- MgCa3GeN4 (space group Pnna), 300 K: ML-r2SCAN meta-GGA κ_lat (c axis) 4.4 W/(m K)
- Zn2Cu4Ca3 (space group C2/m): ML-r2SCAN meta-GGA elastic constant C44 25.4 GPa